The ML-estimated band gap of AlCdInSe4 is generally given as 2.3 electronvolts.
Furthermore, Fe6Sb5Zr2 exhibits an ML-estimated bulk modulus B of 90 GPa.
The ML-estimated bulk modulus of F2 is usually quoted as 2.75 GPa.
ML-estimated rigidity of CuF6Ir is 15 gigapascals at RT.